Surrogate-model predictions

According to estimated r2SCAN+rVV10, a Zr(0001) (P63/mmc)/KSmS2(10-14) (R-3m) junction (remark: this method failed a lab check: work of separation) has a W_sep of 1.5 J/m2.

At the estimated r2SCAN+rVV10 level, a ScTe(10-11) (P63/mmc)/BAs(110) (F-43m) junction (remark: this method failed a lab check: work of separation) shows a W_sep of 1.5 J/m2.

According to estimated r2SCAN+rVV10, a HoAs(100) (Fm-3m)/MoSi2(001) (I4/mmm) junction has a W_sep of 1.6 J/m2.

At the estimated r2SCAN+rVV10 level, a W(110) (Pm-3n)/ZnSe(110) (F-43m) junction (remark: this method failed a lab check: work of separation) shows a W_sep of 2.2 J/m2.

According to estimated r2SCAN+rVV10, Fm-3m LaH2(111) on P2/c MgWO4(010) (remark: this method failed a lab check: work of separation) has a W_sep of 1 J/m2.

According to estimated r2SCAN+rVV10, a TiSi2(010) (Cmcm)/ZrGe(010) (Pnma) junction has a W_sep of 3 J/m2.

At the estimated r2SCAN+rVV10 level, a VP(10-10) (P63/mmc)/RbAlF4(100) (P4/mbm) junction (remark: this method failed a lab check: work of separation) shows a W_sep of 0.2 J/m2.

According to estimated r2SCAN+rVV10, a MgB2(10-11) (P6/mmm)/NdCd(111) (Pm-3m) junction has a W_sep of 2.2 J/m2.